This document contains no calculations or measurements, only machine-learned estimates of what each named method would give. Some random noise has been added.

Using surrogate HSE06, we find that the cluster binding energy (isolated neutral vacancy and dopants minus the neutral cluster) for a monovacancy with one Ga and three Si substituted in its first shell in diamond-cubic Ge is 1.0 eV.
Surrogate r2SCAN puts the relaxed work of adhesion for the Rh(111)/PtCoO₂(112̄0) (delafossite structure) boundary decorated with Mg at 2/3 monolayer coverage (remark: not checked against measurements) at 2.6 J m⁻².
Our surrogate r2SCAN estimate of the work of separation after relaxation for Cu(001)/C-terminated WC(0001) (tungsten carbide structure) with Si at 12.7 atoms per nm² between film and substrate (remark: not checked against measurements) is 2.89 J m⁻².
The table lists the surrogate HSE06 binding energy (positive if they attract) (between neutral defects) for a beryllium atom occupying a germanium lattice site adjacent to a beryllium atom occupying a silicon lattice site (BeGe–BeSi) in zinc blende Si0.5Ge0.5 (chemically ordered alloy) as 0.8 eV.
For reference, the surrogate HSE06 binding energy of the complex (isolated defects minus complex) for neutral pair from neutral constituents for the (Te_{O}–Mn_{i}) defect complex in θ-Al2O3 (C2/m) is 0.44 eV.
In this work, the binding energy (positive if they attract) (between neutral defects) for an As–Cl defect pair (As_Si–Cl_i) in diamond cubic Si (No. 227) at the surrogate HSE06 level is about 1.0 eV.
With exchange and correlation described by surrogate r2SCAN, the interfacial work of separation (both surfaces relaxed, impurity retained by the one that binds it more strongly) for a film of Ag(111) on N-terminated Ta₂N(112̄1) (ε-Fe2N structure) with 0.27 ML of N at the interface (remark: not checked against measurements) is 0.88 J m⁻².
